| formula | space group | system | method | remark | result |
|---|---|---|---|---|---|
| Cd0.1875Mg0.8125S/In0.625Al0.125Ga0.25As on GaAs(001) | - | - | ML-HSE06 with spin–orbit coupling | this method failed a lab check | valence band discontinuity ΔEv (positive if higher in Cd0.1875Mg0.8125S) -2.35 eV |
| Ag3CdMgSc3Se8 | Pc | interstitial H atom (H_i) | an ML model of the study of a defect (r2SCAN, against HSE06's band edges) | further charges may be stable | energy of formation of the defect with the Fermi energy at the gap centre, in the growth limit that favours it 1.73 eV |
| amorphous Si0.4Ta0.33Sr0.27O1.05N0.56 | - | - | an ML model of a learned potential | - | density ρ 5.16 g cm⁻³ |
| Ca13NaPPt5 | P-1 | - | ML-r²SCAN | - | ħω_p 2.09 eV |
| interface between Ir(111) and CaWO4(112) | - | - | ML-r2SCAN+rVV10 with HSE06 band edges | - | n-type barrier height 1.91 eV |
| a-Nb2Si2O9/InAlAs2 interface | - | - | ML-r2SCAN with hybrid band edges | a learned potential made the glass; this method failed a lab check | conduction band discontinuity ΔEc (positive if higher in Nb2Si2O9) 0.82 eV |
| Na2O4PRb(110) surface | I-42m | - | ML-r²SCAN | - | ionization potential (IP) 4.40 eV |
| interface between Cd(0001) and Sr-terminated SrZrO3(010) | - | - | ML-r2SCAN+rVV10 | this method failed a lab check | work of separation 0.66 J m-2 |
| VSb2 on CdZnTe2(001) | - | - | ML-r2SCAN with HSE06 band edges | this method failed a lab check | n-type barrier height 0.85 eV |
| CLi2N2 | I4/mmm | - | ML-r²SCAN | - | electronic contribution to the dielectric constant from r2SCAN 2.64 |
| OPbS18Sc9Y3 | I-4m2 | - | ML-HSE06 | - | predicted bandgap energy 1.98 eV |
| amorphous Sn60Cu40 | - | - | ML-r2SCAN+rVV10 | a learned potential made the glass | formation energy 0.19 eV per atom |
| GaHfLiNi | F-43m | - | ML-r²SCAN | - | electron effective mass m* 1.25 m_e |
| CsFeIn3Se4Te2 | P-1 | evaluated at temperature T = 300 K | ML-r2SCAN+rVV10 | - | κ_lat without phonon-isotope scattering 0.61 W/m·K |
| Ba6BiGd4I7Se4 | C2/m | - | ML-r2SCAN+rVV10 | - | formation energy -1.84 eV per atom |
| HfO36Sn8Sr18 | C2/m | - | ML-r²SCAN | - | optical dielectric constant 3.60 |
| CdIr4Mg2Ni8P6 | R-3m | - | ML-r²SCAN | - | modulus of rigidity (G) 65 GPa |
| AuCuPtZn | Pmmm | - | ML-r²SCAN | - | formation energy -0.31 eV per atom |
| Ca2Ga3La3(0001) surface | P63/mcm | - | ML-r²SCAN | - | work function 2.65 eV |
| InLuO6Te | P312 | - | ML-r²SCAN | - | electron effective mass m* 0.37 m_e |
| monoclinic Ba3As14(001)/rhombohedral MoS2(0001) stack | - | - | ML-r2SCAN+rVV10 with HSE06 band edges | - | valence band discontinuity ΔEv (positive if higher in Ba3As14) -0.05 eV |
| wurtz-stannite Cu2HgS4Si(011) surface | - | - | ML-r²SCAN | - | surface energy σ 0.30 J m-2 |
| K2LaBiTe4 | P2/m | - | ML-r2SCAN+rVV10 | - | incompressibility 29.7 GPa |
| Pd2Pt8Zn | C2/m | - | ML-r²SCAN | - | modulus of rigidity (G) 68 GPa |
| CoI2La2O12Sr | P-1 | - | ML-r²SCAN | - | αV/3 at 300 K 8.8 ×10⁻⁶ K⁻¹ |
| AgAsMnPSe6 | Pmma | - | ML-r²SCAN | - | ħω_p 1.44 eV |
| hexagonal NbN(10-10)/tetragonal SnO(001) interface | - | - | ML-r2SCAN+rVV10 with HSE06 band edges | this method failed a lab check | n-type barrier height 0.19 eV |
| Au6Ba2PtZn | C2/m | - | ML-r²SCAN | - | predicted bandgap energy 0.00 eV |
| ordered GeSb0.5As1.5 | Pmc21 | temperature: 300 | ML-r2SCAN+rVV10 | - | directionally averaged lattice thermal conductivity κl at 300 K for a monoisotopic composition (Peierls–Boltzmann equation, r2SCAN) 9.4 W/m·K |
| AlCr4Si(105) surface | P4/mmm | - | ML-r²SCAN | - | surface energy σ 2.09 J m-2 |
| amorphous B25C57H14N4 (density 2.744 g/cm³) | - | - | ML-r2SCAN+rVV10 | a learned potential made the glass | formation energy 0.36 eV per atom |
| Ge12La | I4/mmm | - | ML-r²SCAN | - | predicted bandgap energy 0.00 eV |